# ML estimates for known or invented materials (not simulated directly)

ML-r²SCAN run on Ta2Si/ZnO(0001) interface finished: energy per unit interface area = -1.11 J/m2
ML-r²SCAN run on NbO on ZnSe(001) finished: energy per unit interface area = -0.83 J/m2
ML-r²SCAN run on Sc3RuC4/AlP(110) interface finished: energy per unit interface area = 0.10 J/m2
ML-r²SCAN run on LaGe/InAlAs2(001) interface finished: energy per unit interface area = -0.55 J/m2
ML-r²SCAN run on PtSb on CdZnTe2(001) finished: energy per unit interface area = 0.64 J/m2
ML-r²SCAN run on Zr3Au/β-Ga2O3(010) interface finished: energy per unit interface area = -2.54 J/m2
ML-r²SCAN run on VNi2Ga/InP(110) interface finished: energy per unit interface area = 0.43 J/m2
ML-r²SCAN run on Li/4H-SiC(0001) interface finished: energy per unit interface area = 1.21 J/m2